Sc3Au on amorphous HfO2 with 7 O/nm² between them; ML-r2SCAN (remark: a learned potential made the glass; this method failed a lab check); effective work function 3.37 eV
largely disordered CdTc on an a-Al2O3 substrate, interfacial oxygen 2 nm⁻²; ML-r2SCAN (remark: a learned potential made the glass; this method failed a lab check); effective work function 4.46 eV